Estimated by a model fitted to DFT

1. orthorhombic CaCl2(010) covered by orthorhombic Zn2SnO4(010) [spinel (110)]: surrogate r2SCAN+rVV10 work of separation 1.04 J/m²
2. Fd-3m ZrMo2(110) on P63/mcm Nb5N6(10-10): surrogate r2SCAN+rVV10 work of separation 4.16 J/m²
3. I4/m Ti5Se4(100) on Fm-3m Na2O(111): surrogate r2SCAN+rVV10 (remark: this method failed a lab check: work of separation) work of separation 0.23 J/m²
4. Fd-3m HfMo2(100) on Fd-3m YRh2(100): surrogate r2SCAN+rVV10 work of separation 5.75 J/m²
5. I4/mcm TiSb2(112) on Pm-3m AuZn(100): surrogate r2SCAN+rVV10 work of separation 1.7 J/m²
6. orthorhombic HfSi2(001) covered by C49 HfGe2(010): surrogate r2SCAN+rVV10 work of separation 2.7 J/m²
7. tetragonal PbClF(001) covered by hexagonal CdS(10-10): surrogate r2SCAN+rVV10 work of separation 0.33 J/m²
8. R-3m Sb(0001) on P2/c YTaO4(010): surrogate r2SCAN+rVV10 (remark: this method failed a lab check: work of separation) work of separation 0.35 J/m²
9. tetragonal TiAlN2(001) [rock salt (100)] covered by tetragonal CoGa3(001): surrogate r2SCAN+rVV10 work of separation 2.43 J/m²
10. Fd-3m MgCu2(110) on Pm-3m BaMoO3(110): surrogate r2SCAN+rVV10 work of separation 1.43 J/m²
11. rhombohedral RbYS2(11-20) covered by hexagonal AcCl3(10-10): surrogate r2SCAN+rVV10 work of separation 0.49 J/m²
12. hexagonal Ru(0001) covered by cubic Laves phase MgCu2(110): surrogate r2SCAN+rVV10 work of separation 3.74 J/m²
13. tetragonal BiOI(001) covered by monoclinic As2S3(010): surrogate r2SCAN+rVV10 work of separation 0.21 J/m²
14. NiGe(011) covered by TiN(001): surrogate r2SCAN+rVV10 (remark: this method has passed no lab check, and failed one on pairs that react) work of separation 1.47 J/m²
15. orthorhombic Sr3Sn2O7(100) covered by inverse perovskite Ti3InN(100): surrogate r2SCAN+rVV10 (remark: this method failed a lab check: work of separation) work of separation 1.57 J/m²
16. cubic ZnGa2O4(110) covered by orthorhombic VB(001): surrogate r2SCAN+rVV10 (remark: this method failed a lab check: work of separation) work of separation 2.26 J/m²